Machine-learning estimates, not calculations

Formula	Theory	Remark	Ideal work of separation [J/m²]
D8m V5Si3(100) on cubic TiC(100)	surrogate r2SCAN+rVV10	-	3.4
cubic Ir(100) on cubic Ba3SnO(100)	surrogate r2SCAN+rVV10	-	3.06
tetragonal WB(001) on hexagonal MoC(10-10)	surrogate r2SCAN+rVV10	-	4.92
cubic InSb(110) on orthorhombic Ca3SiO(001)	surrogate r2SCAN+rVV10	-	1.32
tetragonal CoPt(100) on orthorhombic RuB2(100)	surrogate r2SCAN+rVV10	-	3.75
Be(0001)/C40-type NbSi2(11−21)	surrogate r2SCAN+rVV10	this method has passed no lab check, and failed one on pairs that react	2.91
Ce(001)/rhombohedral perovskite-type LaAlO3(10−10)	surrogate r2SCAN+rVV10	this method failed a lab check: a work of adhesion's change between two substrates	1.55
α-Ti3SiC2(0001) on cotunnite-type BaH2(001)	surrogate r2SCAN+rVV10	this method failed a lab check: work of separation	1.84
orthorhombic Fe3Al2Si4(010) on cubic SnF3(110)	surrogate r2SCAN+rVV10	this method failed a lab check: work of separation	2.09
cubic V3Sb(110) on cubic Rb2Se(110)	surrogate r2SCAN+rVV10	this method failed a lab check: work of separation	1.07
NiAl(110)/GeO2(100) (rutile type)	surrogate r2SCAN+rVV10	this method failed a lab check: a work of adhesion's change between two substrates	1.02
monoclinic In2Ge2O7(010) on orthorhombic Ag3PS4(010)	surrogate r2SCAN+rVV10	-	0.6
orthorhombic BaPd(010) on tetragonal SnO2(101)	surrogate r2SCAN+rVV10	this method failed a lab check: work of separation	1.61
tetragonal Ti4O5(001) on L12 Ni3Si(100)	surrogate r2SCAN+rVV10	-	3.19
Au(001)/TiSi-terminated Mn5Si3-type Ti5Si3(0001)	surrogate r2SCAN+rVV10	this method has passed no lab check, and failed one on pairs that react	2.77
Fm-3m HfB12(111) on Pmmn Cu3Al(100)	surrogate r2SCAN+rVV10	-	4.11
Pm-3m NbO(110) on I4/mmm Pr2O2Te(103)	surrogate r2SCAN+rVV10	this method failed a lab check: work of separation	1.36
orthorhombic BiInO3(010) on orthorhombic LaLuO3(001)	surrogate r2SCAN+rVV10	-	2.64
rhombohedral CuAlO2(01-12) on orthorhombic K2PtS2(011)	surrogate r2SCAN+rVV10	-	0.73
Al(001)/β-NaFeO2-type LiGaO2(100)	surrogate r2SCAN+rVV10	this method failed a lab check: a work of adhesion's change between two substrates	2.02
orthorhombic CuSe2(010) on orthorhombic Te2SO7(010)	surrogate r2SCAN+rVV10	this method failed a lab check: work of separation	0.09
C11b TaNi2(112) on trigonal Sb2Te(0001)	surrogate r2SCAN+rVV10	-	2.55
face-centered cubic Au(100) on orthorhombic NiGe(101)	surrogate r2SCAN+rVV10	-	2.52
hexagonal Ti2AlC(0001) on cubic AlSb(111)A	surrogate r2SCAN+rVV10	this method failed a lab check: work of separation	2.89